Crystal	Space group	System	Theory	Remark	E_form (EF at midgap) [eV]
molybdenum dinitride	P6_3/mmc	H interstitial (H_{i}), optimal growth conditions for forming the defect	ML-r2SCAN with HSE06 band edges	further charges may be stable	3.11